Surrogate-model predictions

## Hf₅Si₃(101̄0)/BeTe(100) interface
ML-r²SCAN+rVV10 results
remark: this method failed a lab check: work of separation
work of interfacial separation: 2.31 J/m2

## Fm-3m Au(100) on F-43m BeSe(110)
ML-r²SCAN+rVV10 results
remark: this method failed a lab check: work of separation
work of interfacial separation: 0.78 J/m2

## FePt(001)/Ta₂Ni(211) interface
ML-r²SCAN+rVV10 results
work of interfacial separation: 6.09 J/m2

## Sr₃Ti₂O₇(001)/PdS₂(001) interface
ML-r²SCAN+rVV10 results
work of interfacial separation: 0.56 J/m2

## Ta(110)/HgIn(101̄4) interface
ML-r²SCAN+rVV10 results
work of interfacial separation: 2.64 J/m2

## CaTi₂O₄(001)/TaNi₂(112) interface
ML-r²SCAN+rVV10 results
work of interfacial separation: 2.15 J/m2

## YIr₂(111)/Sn(110) interface
ML-r²SCAN+rVV10 results
work of interfacial separation: 2.89 J/m2

## Pnma FeB(210) on Fm-3m ThN(100)
ML-r²SCAN+rVV10 results
work of interfacial separation: 2.45 J/m2